Estimates from a network trained on simulations for known or invented materials.

Calculations on W4Sn3PbS16 (P-6m2) with ML-r2SCAN meta-GGA yield a bulk modulus B0 of 31 GPa.
With ML-r2SCAN meta-GGA, we obtain for BaSr4Zn2 (Cmmm) a bulk modulus B0 of 15 GPa.
Calculations on Sc3O3Se (R-3) with ML-r2SCAN meta-GGA yield a bulk modulus B0 of 131 GPa.
Calculations on Zn2TlNbKF10 (P2_1/c) with ML-r2SCAN meta-GGA yield a bulk modulus B0 of 45 GPa.
Calculations on ZrCuZn (P-6m2) with ML-r2SCAN meta-GGA yield a bulk modulus B0 of 123 GPa.
Calculations on La2Mg3In3 (Cm) with ML-r2SCAN+rVV10 yield a bulk modulus B0 of 50 GPa.
With ML-r2SCAN meta-GGA, we obtain for Au5Cu2Zn6MgLa (P-42m) a bulk modulus B0 of 106 GPa.
Calculations on TaSc3Ba2Ge3P6N2 (R-3m) with ML-r2SCAN meta-GGA yield a bulk modulus B0 of 84 GPa.
Calculations on AgCoLa2 (P2_1/m) with ML-r2SCAN+rVV10 yield a bulk modulus B0 of 47 GPa.
With ML-r2SCAN+rVV10, we obtain for NiTh3 (Cmcm) a bulk modulus B0 of 67 GPa.
Calculations on Ca2LuNi2O5 (F-43m) with ML-r2SCAN meta-GGA yield a bulk modulus B0 of 134 GPa.
With ML-r2SCAN+rVV10, we obtain for Sr4ScSi2Rh (R-3m) a bulk modulus B0 of 36 GPa.
Calculations on CuRuBa2N (P4/mmm) with ML-r2SCAN meta-GGA yield a bulk modulus B0 of 64 GPa.
With ML-r2SCAN meta-GGA, we obtain for InPd2Ba2 (C2/c) a bulk modulus B0 of 44 GPa.
Calculations on CoSn2Cl6 (P1) with ML-r2SCAN meta-GGA yield a bulk modulus B0 of 10 GPa.
With ML-r2SCAN+U, we obtain for uranium(V,VI) oxide (U3O8) (Cmmm) a bulk modulus B0 of 163 GPa.
Calculations on TlGeTa2Te2 (P6_3/mmc) with ML-r2SCAN+rVV10 yield a bulk modulus B0 of 65 GPa.
Calculations on Ag2InScSe4 (C2/m) with ML-r2SCAN meta-GGA yield a bulk modulus B0 of 58 GPa.
With ML-r2SCAN meta-GGA, we obtain for Hf3Al4Zn2Pd3 (R3m) a bulk modulus B0 of 139 GPa.
With ML-r2SCAN meta-GGA, we obtain for In6Mg4Sr (P-6m2) a bulk modulus B0 of 42 GPa.
Calculations on NaB3S5 (P1) with ML-r2SCAN+rVV10 yield a bulk modulus B0 of 33 GPa.
Calculations on MoNi4Sr9 (I4/m) with ML-r2SCAN meta-GGA yield a bulk modulus B0 of 23 GPa.
Calculations on Ni3RbBr6 (C2/m) with ML-r2SCAN meta-GGA yield a bulk modulus B0 of 19 GPa.
Calculations on Ca5Ni2Y (Immm) with ML-r2SCAN meta-GGA yield a bulk modulus B0 of 28 GPa.